Surrogate-model predictions

* MgAg(110) (Pm-3m)/ZrB$_2$(10-11) (P6/mmm) stack: ML-predicted r²SCAN+rVV10 interfacial work of separation 2.4 J m-2
* Mo$_3$B$_2$(201) (P4/mbm)/NbO(100) (Pm-3m) stack: ML-predicted r²SCAN+rVV10 interfacial work of separation 4.3 J m-2
* NdSb(100) (Fm-3m)/SrSe(100) (Fm-3m) stack: ML-predicted r²SCAN+rVV10 (remark: this method failed a lab check: work of separation) interfacial work of separation 1 J m-2
* Pd$_{20}$Te$_7$(11-20) (R-3)/NaLuS$_2$(0001) (R-3m) stack: ML-predicted r²SCAN+rVV10 (remark: this method failed a lab check: work of separation) interfacial work of separation 0.8 J m-2
* Co(10-10) (P6$_3$/mmc)/La$_2$O$_2$Te(102) (I4/mmm) stack: ML-predicted r²SCAN+rVV10 (remark: this method failed a lab check: work of separation) interfacial work of separation 1.3 J m-2
* InPO$_4$(011) (Cmcm)/SnO(001) (P4/nmm) stack: ML-predicted r²SCAN+rVV10 interfacial work of separation 0.7 J m-2
* Im-3m Cs(110) on R-3m KErS2(10-14): ML-predicted r²SCAN+rVV10 (remark: this method failed a lab check: work of separation) interfacial work of separation 0.6 J m-2
* Cr$_3$C(011) (Pnma)/Cu$_3$NbS$_4$(100) (P-43m) stack: ML-predicted r²SCAN+rVV10 (remark: this method failed a lab check: work of separation) interfacial work of separation 2.6 J m-2